Machine-learning estimates, not calculations

ML-estimated r2SCAN+rVV10 run on orthorhombic Gd3GaO6 (110) covered by orthorhombic PdSi (011) (remark: this method failed a lab check: work of separation) finished: work of separation = 1.5 J/m²
ML-estimated r2SCAN+rVV10 run on tetragonal GeO2 (110) covered by monoclinic Li3TaO4 (001) finished: work of separation = 1.4 J/m²